Estimates, from a fitted model

Likewise, Sc0.08Pr0.92N possesses an ML-estimated static dielectric constant of 40.0.
Likewise, Tb3NbO7 possesses an ML-estimated static dielectric constant of 21.0.
Likewise, Sr0.18Ca0.82MnO3 possesses an ML-estimated static dielectric constant of 37.2.
Likewise, BaTi0.44Sn0.56O3 possesses an ML-estimated static dielectric constant of 41.6.
Likewise, Al7 Nd1 O12 possesses an ML-estimated static dielectric constant of 19.3.